ML estimates for materials that may not exist:

double perovskite Sr2ZnTeO6 (space group I4/m) by ML-DFT-HSE06 -> estimated least direct gap 3.46 eV
Sc6Ge2Te5S5 (space group P-1) by ML-DFT-HSE06 -> estimated least direct gap 1.10 eV
Sb2TeS2 (space group Pnn2) by ML-DFT-HSE06 -> estimated least direct gap 0.96 eV
Rb2Rh3S4 (space group I4/mmm) by ML-r2SCAN+rVV10 -> estimated least direct gap 0.43 eV